Predictions of a model fitted to DFT for possibly hypothetical materials (not simulated directly):

According to ML-r2SCAN meta-GGA, a (101̄)-oriented BaBiO₃ surface (P2₁/c, #14) (from the bulk band edges) has a valence band maximum below the vacuum level of 4.48 eV.

At the ML-r2SCAN+U level, a (110)-oriented Ge₂UO₆ surface (P4₂nm, #102) (from the bulk band edges) shows a valence band maximum below the vacuum level of 6.15 eV.

At the ML-r2SCAN+rVV10 level, a (331̄)-oriented LiInTeS surface (Cc, #9) (from the bulk band edges) shows a valence band maximum below the vacuum level of 6.00 eV.

At the ML-HSE06 hybrid DFT level, a (0001)-oriented YAgTeS surface (R3̄m, #166) (from the bulk band edges) shows a valence band maximum below the vacuum level of 5.53 eV.

At the ML-r2SCAN+U level, a (311̄)-oriented Cu₂Mn₃O₈ surface (C2/m, #12) (from the bulk band edges) shows a valence band maximum below the vacuum level of 6.80 eV.

At the ML-HSE06 hybrid DFT level, a (010)-oriented surface of NiFeO(AsO₄) (Pnma, #62) (from the bulk band edges) shows a valence band maximum below the vacuum level of 7.75 eV.

At the ML-HSE06 hybrid DFT level, a (0001)-oriented NiOsF₆ surface (P3̄1c, #163) (from the bulk band edges) shows a valence band maximum below the vacuum level of 8.87 eV.

According to ML-HSE06 hybrid DFT, a (010)-oriented Cd₆SiGe₂As₁₂ surface (P2₁, #4) (from the bulk band edges) has a valence band maximum below the vacuum level of 5.04 eV.

At the ML-HSE06 hybrid DFT level, a (001)-oriented ThTi₇O₁₆ surface (P1, #1) (from the bulk band edges) shows a valence band maximum below the vacuum level of 8.09 eV.

According to ML-r2SCAN+U+rVV10, a (100)-oriented Mn(OF)Cl surface (Pnma, #62) (from the bulk band edges) has a valence band maximum below the vacuum level of 7.72 eV.

According to ML-r2SCAN meta-GGA, a (021)-oriented Ca₂Ta₂S₇ surface (C2/m, #12) (from the bulk band edges) has a valence band maximum below the vacuum level of 6.71 eV.

At the ML-HSE06 hybrid DFT level, the (11-26) surface of YMg3AsP2 (R-3m) (from the bulk band edges) shows a valence band maximum below the vacuum level of 4.38 eV.